According to ML-DFT (r2SCAN), the c-BN(001)/ErZn12 interface has an interfacial energy of 4.04 J/m2. At the ML-DFT (r2SCAN) level, a Vac_{N}^0 center in Dy2AmN3O12 (P-1) (N-rich) shows a defect formation energy of 2.37 eV.